Surrogate-model predictions

{"compound": "Rh(111) deposited on TiSi-ended Ti5Si3(10−11)", "method": "estimated r2SCAN+rVV10", "remark": "this method has passed no lab check, and failed one on pairs that react", "work of separation [J/m²]": 5.11}
{"compound": "Fe(110) deposited on WSi2(001)", "method": "estimated r2SCAN+rVV10", "remark": "this method has passed no lab check, and failed one on pairs that react", "work of separation [J/m²]": 4.27}
{"compound": "MgSiAs2(101) with a cubic GeTe(100) overlayer", "method": "estimated r2SCAN+rVV10", "work of separation [J/m²]": 0.8}
{"compound": "LaSF(001) with a cubic TaN(100) overlayer", "method": "estimated r2SCAN+rVV10", "remark": "this method failed a lab check: work of separation", "work of separation [J/m²]": 1.17}
{"compound": "NiAl(110) on Li3PO4(110) (lithiophosphate structure)", "method": "estimated r2SCAN+rVV10", "remark": "this method failed a lab check: a work of adhesion's change between two substrates", "work of separation [J/m²]": 0.57}
{"compound": "In(110) with a Mg(10-11) overlayer", "method": "estimated r2SCAN+rVV10", "work of separation [J/m²]": 1.26}
{"compound": "Cu3VS4(100) with a NaCl(100) overlayer", "method": "estimated r2SCAN+rVV10", "work of separation [J/m²]": 0.58}
{"compound": "Ag2BaS2(0001) with a Ta5N6(0001) overlayer", "method": "estimated r2SCAN+rVV10", "remark": "this method failed a lab check: work of separation", "work of separation [J/m²]": 1.98}
{"compound": "CaCO3(10-11) with a Hf3Al3C5(0001) overlayer", "method": "estimated r2SCAN+rVV10", "remark": "this method failed a lab check: work of separation", "work of separation [J/m²]": 1.11}
{"compound": "Ta2C(10-10) with a Sc2C(0001) overlayer", "method": "estimated r2SCAN+rVV10", "work of separation [J/m²]": 4.19}
{"compound": "KHgF3(100) with a VP(10-10) overlayer", "method": "estimated r2SCAN+rVV10", "remark": "this method failed a lab check: work of separation", "work of separation [J/m²]": 2.13}
{"compound": "Pm-3m TaIr3(100) on C2/m AlNbO4(001)", "method": "estimated r2SCAN+rVV10", "remark": "this method failed a lab check: work of separation", "work of separation [J/m²]": 2.1}
{"compound": "K2O(111) with a CdF2(111) overlayer", "method": "estimated r2SCAN+rVV10", "work of separation [J/m²]": 0.53}
{"compound": "RbI(100) with a Na(110) overlayer", "method": "estimated r2SCAN+rVV10", "remark": "this method failed a lab check: work of separation", "work of separation [J/m²]": 0.15}
{"compound": "K3AuO(110) with a CoPt(100) overlayer", "method": "estimated r2SCAN+rVV10", "remark": "this method failed a lab check: work of separation", "work of separation [J/m²]": 1.59}
{"compound": "BaAgSb(10-10) with a FeSn(0001) overlayer", "method": "estimated r2SCAN+rVV10", "remark": "this method failed a lab check: work of separation", "work of separation [J/m²]": 1.21}
{"compound": "Li3N(11-20) with a NbRu(111) overlayer", "method": "estimated r2SCAN+rVV10", "remark": "this method failed a lab check: work of separation", "work of separation [J/m²]": 3.14}
{"compound": "WTe2(001) with a Ti5Se4(100) overlayer", "method": "estimated r2SCAN+rVV10", "work of separation [J/m²]": 0.32}
{"compound": "P63/mmc Ho(10-10) on Fm-3m Th(111)", "method": "estimated r2SCAN+rVV10", "work of separation [J/m²]": 2.33}
{"compound": "YCuO2(11-20) with a PtGe2(010) overlayer", "method": "estimated r2SCAN+rVV10", "remark": "this method failed a lab check: work of separation", "work of separation [J/m²]": 1.19}
{"compound": "HgCdTe2(100) [zincblende (110)] with a Ge(110) overlayer", "method": "estimated r2SCAN+rVV10", "work of separation [J/m²]": 1.02}
{"compound": "KF(100) with a Cu2SnS3(010) overlayer", "method": "estimated r2SCAN+rVV10", "work of separation [J/m²]": 0.45}
{"compound": "Pd(110) with a HoS(100) overlayer", "method": "estimated r2SCAN+rVV10", "work of separation [J/m²]": 3.02}
{"compound": "AgI(111)B with a HoTl(111) overlayer", "method": "estimated r2SCAN+rVV10", "remark": "this method failed a lab check: work of separation", "work of separation [J/m²]": 1.4}